ML-r2SCAN+rVV10 predicts that a (10-2)-oriented surface of monoclinic MgAl(HPO₄)(PO₄)·2H₂O in P2₁, monoclinic has an E_surf of 0.64 J/m².